Surrogate-model predictions

surrogate r²SCAN+rVV10 run on P63/mmc Lu(0001) on F-43m InP(100) (remark: this method failed a lab check: work of separation) finished: W_sep = 3.1 J/m²
surrogate r²SCAN+rVV10 run on Pm-3n V3Si(110)/P6/mmm ScB2(10-11) interface finished: W_sep = 3.8 J/m²
surrogate r²SCAN+rVV10 run on I4/mcm Fe2B(001) on I41/a CaMoO4(001) (remark: this method failed a lab check: work of separation) finished: W_sep = 1.6 J/m²
surrogate r²SCAN+rVV10 run on P-6m2 TaN(11-20)/C2/m Hf2Te(001) interface finished: W_sep = 2.2 J/m²
surrogate r²SCAN+rVV10 run on Ag(001) on top of VSi2(0001) (C40 structure) (remark: this method has passed no lab check, and failed one on pairs that react) finished: W_sep = 2.1 J/m²
surrogate r²SCAN+rVV10 run on F-43m InP(110)/Pbcn Rh2O3(100) interface finished: W_sep = 1.5 J/m²
surrogate r²SCAN+rVV10 run on Fm-3m Mg2Ge(110)/Fm-3m BaF2(110) interface finished: W_sep = 1.1 J/m²
surrogate r²SCAN+rVV10 run on R32 Ni3S2(01-12) on Fm-3m Cu(111) finished: W_sep = 2.5 J/m²
surrogate r²SCAN+rVV10 run on Pnnm PtGe2(110)/C2/m Nb2Se(001) interface finished: W_sep = 1.1 J/m²
surrogate r²SCAN+rVV10 run on Pm-3n Nb3Pt(100)/Pm-3n Mo3Ge(100) interface finished: W_sep = 5.3 J/m²
surrogate r²SCAN+rVV10 run on Pm-3m YPd3(100)/Fm-3m ScN(100) interface (remark: this method failed a lab check: work of separation) finished: W_sep = 2 J/m²
surrogate r²SCAN+rVV10 run on R-3m HgIn(01-12)/P-3m1 ZrS2(0001) interface (remark: this method failed a lab check: work of separation) finished: W_sep = 0.5 J/m²
surrogate r²SCAN+rVV10 run on P-3m1 Ta2C(10-10) on P213 CoSi(100) finished: W_sep = 4.9 J/m²
surrogate r²SCAN+rVV10 run on P63/mmc Mg(0001)/I-43d Th3Sb4(110) interface (remark: this method failed a lab check: work of separation) finished: W_sep = 1.2 J/m²
surrogate r²SCAN+rVV10 run on P-4m2 AlGaAs2(112) [zincblende (110)]/Fd-3m Si(100) interface finished: W_sep = 1.7 J/m²
surrogate r²SCAN+rVV10 run on Cmce Ga(001)/P42/mnm GeO2(101) interface (remark: this method failed a lab check: work of separation) finished: W_sep = 1.3 J/m²
surrogate r²SCAN+rVV10 run on Fm-3m ThN(100)/P4/mbm V3B2(100) interface finished: W_sep = 3.4 J/m²
surrogate r²SCAN+rVV10 run on C2/m Nb2Se(001)/I4/mcm Nb5Si3(110) interface finished: W_sep = 2.7 J/m²
surrogate r²SCAN+rVV10 run on Cmcm HfSi2(010)/Pnma Co2Si(100) interface finished: W_sep = 5.6 J/m²
surrogate r²SCAN+rVV10 run on Fd-3m HfW2(111)/Pmmn Cu3Sn(100) interface finished: W_sep = 3.8 J/m²
surrogate r²SCAN+rVV10 run on Fm-3m LaH2(111)/I4/mmm Ca4As2O(101) interface (remark: this method failed a lab check: work of separation) finished: W_sep = 1 J/m²
surrogate r²SCAN+rVV10 run on C2/m In2Si2O7(010) on Fm-3m RbBr(100) finished: W_sep = 0.8 J/m²
surrogate r²SCAN+rVV10 run on P63/mmc AlTi4N3(0001)/Fm-3m LaMg3(100) interface finished: W_sep = 2.4 J/m²
surrogate r²SCAN+rVV10 run on P63/mmc AlTi4N3(0001)/6H SiC(10-10) interface (remark: this method failed a lab check: work of separation) finished: W_sep = 5.5 J/m²
surrogate r²SCAN+rVV10 run on P4/mmm MnPd(001)/C2/c Cu6Sn5(001) interface finished: W_sep = 3 J/m²
surrogate r²SCAN+rVV10 run on P-6m2 WC(10-11)/P-43m Cu3TaSe4(110) interface (remark: this method failed a lab check: work of separation) finished: W_sep = 1.7 J/m²
surrogate r²SCAN+rVV10 run on P4/mmm NbIr(100)/C2/m Sc2Si2O7(110) interface (remark: this method failed a lab check: work of separation) finished: W_sep = 1.6 J/m²
surrogate r²SCAN+rVV10 run on P63/mmc Zn(0001)/R-3m Bi3Se4(0001) interface finished: W_sep = 0.4 J/m²
surrogate r²SCAN+rVV10 run on Fd-3m LiZn(100)/Pm-3m FeNi3(111) interface finished: W_sep = 2.8 J/m²
surrogate r²SCAN+rVV10 run on P42/mnm MoO2(101)/Immm Nb3B4(001) interface finished: W_sep = 3.5 J/m²
surrogate r²SCAN+rVV10 run on P63/mmc Pm(0001)/P63/mmc MoTe2(0001) interface (remark: this method failed a lab check: work of separation) finished: W_sep = 1.9 J/m²
surrogate r²SCAN+rVV10 run on P42/mnm MoO2(101)/Fm-3m Ir(111) interface finished: W_sep = 2.8 J/m²